Estimates for ideal, clean interfaces

GaSe(0001) [P-6m2] grown on BaTiSi3O9(0001) [P-6c2]
functional: surrogate r2SCAN+rVV10
work of separation: 0.3 J/m²

R-3m Pt3Te4(0001) on P63/mmc Nb2AlC(0001)
functional: surrogate r2SCAN+rVV10
work of separation: 2.56 J/m²